| crystal | symmetry | method | result |
|---|---|---|---|
| O6 Ra2 Sr1 W1 | I4/m | ML-HSE | predicted band gap with SOC 4.32 eV |
| Ga3 H12 Li1 Rb2 | R-3m | ML-r²SCAN | effective mass of holes in the a–b plane 1.54 m_0 |
| Si1 Zr2 | P3 | ML-r²SCAN | Im ε_inter at ħω = 0.5 eV 55 |
| Br6 Ra2 Sr1 | Immm | ML-r2SCAN+rVV10 shifted to the HSE06 gap | predicted energy difference ΔE (absorption onset minus band gap) 0.251 eV |